Estimates from a network trained on simulations for real and hypothetical materials (not simulated directly).

a-SiO2/a-HfO2 interface with Sr–V oxide interlayer (cation ratio 50:50) by ML-r2SCAN (remark: a learned potential made the glass; this method failed a lab check; the HfO2 is largely crystalline) -> threshold shift -0.622 V
a-SiO2/a-HfO2 interface with Be–Na oxide interlayer (cation ratio 50:50) by ML-r2SCAN (remark: a learned potential made the glass; this method failed a lab check; the HfO2 is largely crystalline) -> threshold shift -0.869 V
amorphous SiO2/HfO2 with an oxide layer of 75% Tb and 25% Ta by ML-r2SCAN (remark: a learned potential made the glass; this method failed a lab check; the HfO2 is largely crystalline) -> threshold shift -0.288 V
amorphous SiO2/HfO2 with an oxide layer of 50% Ba and 50% Ti by ML-r2SCAN (remark: a learned potential made the glass; this method failed a lab check; the HfO2 is largely crystalline) -> threshold shift -0.776 V
a-SiO2/a-HfO2 interface with P–Y oxide interlayer (cation ratio 75:25) by ML-r2SCAN (remark: a learned potential made the glass; this method failed a lab check; the HfO2 is largely crystalline) -> threshold shift -0.414 V
a-SiO2/a-HfO2 interface with Dy–Ca oxide interlayer (cation ratio 50:50) by ML-r2SCAN (remark: a learned potential made the glass; this method failed a lab check; the HfO2 is largely crystalline) -> threshold shift -0.668 V
a-SiO2/a-HfO2 interface with Mo–Gd oxide interlayer (cation ratio 75:25) by ML-r2SCAN (remark: a learned potential made the glass; this method failed a lab check; the HfO2 is largely crystalline) -> threshold shift -0.271 V
a-SiO2/a-HfO2 interface with Gd–Tl oxide interlayer (cation ratio 75:25) by ML-r2SCAN (remark: a learned potential made the glass; this method failed a lab check; the HfO2 is largely crystalline) -> threshold shift -0.635 V